Please note that all values here are machine-learned estimates of the indicated method's results, not actual calculations or measurements. Some random noise has been added.

The surrogate hybrid DFT (HSE06) prediction for the pair binding energy (neutral charge states, negative if unbound) of a single Cl adatom as a nearest neighbour of an extra Ta atom on the monolayer in ML WSe2 is 2.6 eV.
For Ge on B's site next to Se on As's site in cubic BAs (F-43m), we find the surrogate hybrid DFT (HSE06) binding energy of the complex (neutral defects, positive = bound) to be about 0.22 eV.
Evaluating the pairing energy (neutral pair from neutral constituents, positive means attraction) for interstitial Au next to interstitial O in wurtzite ZnO (P63mc) with surrogate hybrid DFT (HSE06) gives 0.8 eV.
The short answer is that the surrogate hybrid DFT (HSE06) association energy for neutral defects (energy cost of separating the pair) for a Pd_i-Pt_i pair in rutile (titanium(IV) oxide) is 0.2 eV.
Based on surrogate hybrid DFT (HSE06), the binding energy (positive if they attract) (between neutral defects) for interstitial Li next to interstitial Ti in alpha-quartz GeO2 (P3121) is estimated at about 1.2 eV.
Question: For Cr on Ti's site next to interstitial Zn in anatase TiO2 (I41/amd), what is the binding energy for neutral pair from neutral constituents (positive if bound) in surrogate hybrid DFT (HSE06)? Answer: about 3.09 eV.
As for an adsorbed Ni atom and an added Au atom on top of the layer in adjacent positions in the ML WS2 lattice, the neutral-state binding energy with surrogate hybrid DFT (HSE06) comes out at 2.5 eV.
The surrogate hybrid DFT (HSE06) result for the pair binding energy (isolated defects minus complex) for neutral defects of a substitutional Pt impurity at the Zn site adjacent to an interstitial C atom in zinc blende ZnSe is 3.2 eV.
For a system consisting of a S–Cl defect pair (S_i–Cl_O) in alpha-Al2O3, the surrogate hybrid DFT (HSE06) complex binding energy (neutral defects, energy released on pairing) is 4.2 eV.
Surrogate hybrid DFT (HSE06) pairing energy (neutral defects, positive = bound) for an arsenic–hafnium defect pair (As_O–Hf_i) in cubic Sc2O3 (Ia-3, no. 206): about 4.2 eV.
The pairing energy for neutral defects (energy cost of separating the pair) for Ta_Ce-Va_Ce in fluorite CeO2, according to surrogate hybrid DFT (HSE06), is 2.2 eV.
For an arsenic–tungsten defect pair (As<sub>In</sub>–W<sub>i</sub>) in zinc blende indium monophosphide, the binding energy of the complex (neutral defects, energy released on pairing) at the surrogate hybrid DFT (HSE06) level of theory is about 2.2 eV.
Q: What is the surrogate hybrid DFT (HSE06) binding energy (positive if they attract) (between neutral defects) for a defect pair of an O-site vacancy and a substitutional Zn impurity at the Ge site in rutile GeO2? A: 3.4 eV.
Property: binding energy E_b (> 0 is attractive) for neutral pair from neutral constituents; system: a Ge–Mn defect pair (Ge_{Ga}–Mn_{Ga}) in GaN; surrogate hybrid DFT (HSE06) value: 0.64 eV.
In the case of a complex of a nickel-for-boron substitution and a silicon-for-nitrogen substitution (NiB–SiN) in h-BN, the complex binding energy for neutral pair from neutral constituents (isolated defects minus complex) from surrogate hybrid DFT (HSE06) is about 3.95 eV.
